Estimates for ideal, clean interfaces

| crystal | theory | remark | work of interfacial separation [J/m^2] |
|---|---|---|---|
| Ti2InN (0001) (P63/mmc)/Ge2As2Te5 (0001) (P-3m1) interface | estimated r2SCAN+rVV10 | this method failed a lab check: work of separation | 2.41 |